Bi2GeO5 (Cmc21), nitrogen replacing oxygen by ML-r2SCAN with HSE06 band edges (remark: further charges may be stable) → (+1/0) charge transition level above the VBM 0.69 eV
phosphorus pentoxide (P212121), oxygen vacancy defect by ML-r2SCAN with HSE06 band edges (remark: further charges may be stable) → (+1/0) charge transition level above the VBM 2.61 eV
germanium dioxide (P3121), aluminum replacing germanium by ML-DFT (r2SCAN) (remark: further charges may be stable) → (+1/0) charge transition level above the VBM 0.61 eV
lutetium orthovanadate (I41/amd), calcium replacing lutetium by ML-hybrid DFT (HSE06) (remark: further charges may be stable) → (+1/0) charge transition level above the VBM 0.12 eV
BaZnAsF (P4/nmm), hydrogen in an interstitial position by ML-r2SCAN with HSE06 band edges (remark: further charges may be stable) → (+1/0) charge transition level above the VBM 0.99 eV
Os2(SeO3)2(SeO4) (Cmc21), nitrogen replacing oxygen by ML-DD-RSH-CAM (remark: further charges may be stable) → (+1/0) charge transition level above the VBM 0.91 eV
magnesium selenide (F-43m), chlorine replacing selenium by ML-r2SCAN+rVV10 with HSE06 band edges (remark: further charges may be stable) → (+1/0) charge transition level above the VBM 3.53 eV
scandium oxysulfide (P-3m1), oxygen vacancy defect by ML-hybrid DFT (HSE06) (remark: further charges may be stable) → (+1/0) charge transition level above the VBM 2.23 eV